Estimated by a model fitted to DFT

When the hexagonal Co(10-11)/KLaTe$_2$(10-14) interface is calculated with ML-r2SCAN+rVV10 (remark: this method failed a lab check: work of separation), the work of separation is 1.4 J/m².
We ran ML-r2SCAN+rVV10 on Rh(001) bonded to OsB$_2$(110) (remark: this method has passed no lab check, and failed one on pairs that react) and found that its work of separation is 4.81 J/m².
When R-3m Sb(0001) on I41/a CaWO4(001) is calculated with ML-r2SCAN+rVV10 (remark: this method failed a lab check: work of separation), the work of separation is 0.31 J/m².
When the Zr$_3$Te(100)/LaCuOS(001) interface is calculated with ML-r2SCAN+rVV10 (remark: this method failed a lab check: work of separation), the work of separation is 3.03 J/m².
When the Cr$_2$AlC(0001)/B(10-11) interface is calculated with ML-r2SCAN+rVV10 (remark: this method failed a lab check: work of separation), the work of separation is 4.94 J/m².
When the BaAg$_5$(0001)/Ta$_5$Ge$_3$(101) interface is calculated with ML-r2SCAN+rVV10, the work of separation is 2.25 J/m².
We ran ML-r2SCAN+rVV10 on the PrMg(100)/LuS(100) interface and found that its work of separation is 1.85 J/m².
When I4/mmm Ca4Bi2O(001) on P21/c Ba3P14(010) is calculated with ML-r2SCAN+rVV10, the work of separation is 0.37 J/m².
When Im-3m Ta(110) on Fd-3m ZrW2(110) is calculated with ML-r2SCAN+rVV10, the work of separation is 4.74 J/m².
We ran ML-r2SCAN+rVV10 on the PtSi(100)/MgB$_2$(10-10) interface and found that its work of separation is 3.4 J/m².
We ran ML-r2SCAN+rVV10 on the Mo(110)/V$_3$Sb(100) interface and found that its work of separation is 4.3 J/m².
When the Sc$_2$O$_2$S(0001)/Ba$_2$PbO$_4$(001) interface is calculated with ML-r2SCAN+rVV10, the work of separation is 1.02 J/m².
When the RuB$_2$(110)/TiAl(110) interface is calculated with ML-r2SCAN+rVV10, the work of separation is 3.92 J/m².
When the LaZn(110)/V$_2$AlC(0001) interface is calculated with ML-r2SCAN+rVV10, the work of separation is 3.13 J/m².
We ran ML-r2SCAN+rVV10 on P4/nmm InBi(001) on Fd-3m ZrMo2(100) and found that its work of separation is 2.51 J/m².
We ran ML-r2SCAN+rVV10 on the LaGa$_2$(10-12)/Ni$_3$Sn$_4$(001) interface and found that its work of separation is 1.91 J/m².
When P63/mmc La(0001) on P-3m1 BaMg2As2(0001) is calculated with ML-r2SCAN+rVV10 (remark: this method failed a lab check: work of separation), the work of separation is 1.32 J/m².
We ran ML-r2SCAN+rVV10 on the Ba$_2$BiSbO$_6$(11-20)/cubic CdSe(110) interface and found that its work of separation is 0.62 J/m².
We ran ML-r2SCAN+rVV10 on the TiSb$_2$(112)/ScRh$_3$(111) interface and found that its work of separation is 3.25 J/m².
When the SrHg(111)/Os(0001) interface is calculated with ML-r2SCAN+rVV10, the work of separation is 2.51 J/m².
When P41212 Ti5Si4(100) on R-3m Th3N4(0001) is calculated with ML-r2SCAN+rVV10 (remark: this method failed a lab check: work of separation), the work of separation is 2.43 J/m².
When the CoSi(110)/Na$_3$P(0001) interface is calculated with ML-r2SCAN+rVV10 (remark: this method failed a lab check: work of separation), the work of separation is 1.13 J/m².
When the Cu$_3$Au(100)/Ba$_2$In$_2$O$_5$(100) interface is calculated with ML-r2SCAN+rVV10 (remark: this method failed a lab check: work of separation), the work of separation is 2 J/m².
When the CuAu(101)/LaGa$_2$(10-12) interface is calculated with ML-r2SCAN+rVV10, the work of separation is 2.37 J/m².
When Fm-3m TaC(100) on P4mm PbTiO3(100) is calculated with ML-r2SCAN+rVV10 (remark: this method failed a lab check: work of separation), the work of separation is 1.56 J/m².
We ran ML-r2SCAN+rVV10 on the PdCu$_3$(110)/Sr$_3$BiN(110) interface (remark: this method failed a lab check: work of separation) and found that its work of separation is 2 J/m².
When the Zn(0001)/Pt$_2$Si(100) interface is calculated with ML-r2SCAN+rVV10, the work of separation is 2.44 J/m².
When the HfTe$_5$(010)/La$_2$O$_2$S(0001) interface is calculated with ML-r2SCAN+rVV10 (remark: this method failed a lab check: work of separation), the work of separation is 0.31 J/m².
When F-43m ZnS(110) on Fm-3m Ar(111) is calculated with ML-r2SCAN+rVV10, the work of separation is 0.14 J/m².
We ran ML-r2SCAN+rVV10 on the TaC(100)/Ge(110) interface (remark: this method failed a lab check: work of separation) and found that its work of separation is 1.37 J/m².
We ran ML-r2SCAN+rVV10 on the TaP(001)/LuIr$_2$(100) interface and found that its work of separation is 4.6 J/m².
We ran ML-r2SCAN+rVV10 on Be(0001) bonded to CaO(001) (remark: this method failed a lab check: a work of adhesion's change between two substrates) and found that its work of separation is 0.68 J/m².